crystal & space group & system & functional & phononic thermal diffusivity [mm²/s] \\
\hline
tysonite F$_{3}$La & P$\bar{3}$c1 & absolute temperature 300 K & ML-r2SCAN & 0.63 \\
ScSbS3 & R-3 & at 300 K & ML-r2SCAN & 1.53 \\
Ca2LuVO6 & P21/c & at 300 K & ML-r2SCAN & 0.98 \\
triclinic MgP$_{6}$Si$_{3}$Sr$_{2}$ & P$\bar{1}$ & absolute temperature 300 K & ML-r2SCAN & 1.05 \\
hexagonal GaLa$_{3}$MnS$_{7}$ & P6$_{3}$ & absolute temperature 300 K & ML-r2SCAN & 1.08 \\
orthorhombic ClF$_{2}$IO$_{4}$ & P2$_{1}$2$_{1}$2$_{1}$ & absolute temperature 300 K & ML-r2SCAN+rVV10 & 0.54 \\
triclinic Cu$_{2}$Ge$_{3}$S$_{8}$ & P$\bar{1}$ & absolute temperature 300 K & ML-r2SCAN & 1.64 \\
rhombohedral BeO$_{3}$SrZn & R3 & absolute temperature 300 K & ML-r2SCAN & 1.46 \\
monoclinic Al$_{5}$NiO$_{9}$ & Cc & absolute temperature 300 K & ML-r2SCAN+U & 5.1 \\
hexagonal CuF$_{3}$Tl & P6$_{3}$/mmc & absolute temperature 300 K & ML-r2SCAN+U & 0.44 \\
B(SeO4)F & C2/c & at 300 K & ML-r2SCAN+U & 2.07 \\
monoclinic BiMnO$_{8}$Ti$_{2}$ & C2/m & absolute temperature 300 K & ML-r2SCAN+U & 2.11 \\
monoclinic ClRe & C2/m & absolute temperature 300 K & ML-r2SCAN+rVV10 & 2.69 \\
triclinic AlBeSSb & P1 & absolute temperature 300 K & ML-r2SCAN+rVV10 & 12.3 \\
orthorhombic Ba$_{3}$In$_{6}$Se$_{12}$Te$_{6}$Tl$_{4}$ & Pmn2$_{1}$ & absolute temperature 300 K & ML-r2SCAN+rVV10 & 0.280 \\
monoclinic CoGdNaO$_{6}$W & P2$_{1}$ & absolute temperature 300 K & ML-r2SCAN+U & 1.24 \\